Surrogate-model predictions

At the ML-estimated HSE06 level, a tin atom occupying a hafnium site paired with an extra, interstitial hydrogen atom in monoclinic HfO2 shows a complex binding energy, Sn_Hf(0) + H_i(-1) → Sn_Hf–H_i(-1) of 0.41 eV.